## MnNb2O6 (Pbcn)
ML-r2SCAN+U results
rigidity modulus: 65 GPa